Machine-learning estimates, not calculations

At the surrogate r²SCAN level, vacancy-assisted diffusion of substitutional Se on Ni sites in fluorite-type NiSi2 shows a migration barrier of 3.03 eV.

According to ML-predicted HSE06, the (Nb_Hf–Br_O) defect complex in m-HfO2 has a binding energy E_b for Br_O^{1+} + Nb_Hf^{1+} → (Br_O–Nb_Hf)^{2+} (isolated defects minus complex) of -0.08 eV.

According to ML-predicted HSE06, C on Ga's site next to interstitial Cl in zinc-blende GaSb (space group F-43m) has a binding energy E_b for C_Ga^{1+} + Cl_i^{1-} → (C_Ga–Cl_i)^{0} (isolated defects minus complex) of 0.8 eV.

At the ML-predicted HSE06 level, the (V_O–Sn_Al) defect complex in alpha-Al2O3 (space group #167) shows a binding energy E_b for Sn_Al^{1-} + V_O^{0} → (Sn_Al–V_O)^{1-} (isolated defects minus complex) of 1.88 eV.

At the ML-r²SCAN level, Mn_i diffusion in rutile TiO2 (charge state +3) shows a migration barrier of 1.17 eV.

At the ML-HSE06 level, the (Co_i–Bi_Si) defect complex in Si (remark: shallow levels aren't counted) shows a transition level ε(1+/2+) measured from the VBM of 0.71 eV.

At the ML-r²SCAN level, vacancy-assisted diffusion of substitutional Ge on Sn sites in rutile SnO2 (charge state -4) shows a migration barrier of 2.25 eV.

At the surrogate HSE06 level, a pair made of interstitial Cl and a substitutional vanadium impurity at the Si site in 4H-SiC (space group #186) shows a binding energy E_b for vanadium_Si^{0} + Cl_i^{1+} → (vanadium_Si–Cl_i)^{1+} (isolated defects minus complex) of 1.09 eV.

At the ML-estimated r²SCAN level, Cr migration by the interstitial mechanism in BN (space group P63/mmc) (hexagonal, charge 0) shows a migration barrier of 0.28 eV.

At the ML-estimated HSE06 level, the (Li_i–S_Ge) defect complex in Ge shows a binding energy E_b for neutral pair from neutral constituents (isolated defects minus complex) of 0.61 eV.

According to estimated r²SCAN, Si migration by the vacancy mechanism in TiN (space group Fm-3m) (rock-salt, on N's site, paired with a vacancy of N) has a migration barrier of 4 eV.

According to ML-predicted HSE06, the (Sr_Zr–Sb_Hf) defect complex in ordered Hf0.5Zr0.5O2 (space group #7) (an ordered alloy) has a binding energy E_b for Sb_Hf^{1+} + Sr_Zr^{2-} → (Sb_Hf–Sr_Zr)^{1-} (isolated defects minus complex) of 0.51 eV.

According to ML-HSE06, the (Mn_i–Sc_Ga) defect complex in GaN has a binding energy E_b for Sc_Ga^{0} + Mn_i^{1+} → (Sc_Ga–Mn_i)^{1+} (isolated defects minus complex) of 0.33 eV.

At the ML-predicted HSE06 level, the (Co_i–Mn_Ga) defect complex in β-Ga2O3 (space group #12) (remark: shallow levels aren't counted) shows a transition level ε(2+/3+) measured from the VBM of 0.85 eV.

At the estimated HSE06 level, Re on Al's site next to interstitial Li in wurtzite AlN (space group P63mc) shows a binding energy E_b for E_F at the CBM (isolated defects minus complex) of 1.43 eV.

According to ML-HSE06, the (Cr_i–Zn_Ge) defect complex in rutile GeO2 has a binding energy E_b for neutral pair from neutral constituents (isolated defects minus complex) of 6.4 eV.

According to estimated HSE06, the (V_Cd–C_Te) defect complex in CdTe has a binding energy E_b for C_Te^{2-} + V_Cd^{0} → (C_Te–V_Cd)^{2-} (isolated defects minus complex) of 0.13 eV.

According to ML-r²SCAN, Be_i diffusion in zinc-blende ZnS (charge state 0) has a migration barrier of 0.93 eV.

According to ML-predicted HSE06, the (Mo_In–Be_In) defect complex in cubic In2O3 has a binding energy E_b for Be_In^{1-} + Mo_In^{2+} → (Be_In–Mo_In)^{1+} (isolated defects minus complex) of 1.04 eV.

At the estimated HSE06 level, the (Mn_i–Ag_La) defect complex in hexagonal La2O3 shows a binding energy E_b for Ag_La^{2-} + Mn_i^{3+} → (Ag_La–Mn_i)^{1+} (isolated defects minus complex) of 1.95 eV.

At the ML-HSE06 level, the (V_O–Lu_Ga) defect complex in InGaZnO4 (space group #10) (an ordered alloy) shows a binding energy E_b for Lu_Ga^{0} + V_O^{0} → (Lu_Ga–V_O)^{0} (isolated defects minus complex) of -0.03 eV.

According to estimated r²SCAN, Au migration by the interstitial mechanism in AlAs (space group F-43m) (zinc-blende, charge -1) has a migration barrier of 0.69 eV.

At the surrogate HSE06 level, the (O_i–Li_i) defect complex in ZnO shows a binding energy E_b for Li_i^{1+} + O_i^{0} → (Li_i–O_i)^{1+} (isolated defects minus complex) of 0.26 eV.

According to ML-estimated HSE06, the (Na_i–Re_Mo) defect complex in 2H-MoS2 (space group #194) has a binding energy E_b for Re_Mo^{1+} + Na_i^{1+} → (Re_Mo–Na_i)^{2+} (isolated defects minus complex) of -0.52 eV.